Properties predicted by machine learning for real and hypothetical materials (not simulated directly):

tetragonal ZnF2(100) with a cubic Au(100) overlayer, fit 2; ML-r2SCAN+rVV10 with HSE06 band edges (remark: this method failed a lab check); Schottky barrier height for electrons: 1.18 eV
yttrium aluminum oxide YAlO3 (Pna21, No. 33), cobalt dopant on an yttrium site; ML-r2SCAN with HSE06 band edges (remark: further charges may be stable); ε(0/-1) − Ev: 2.43 eV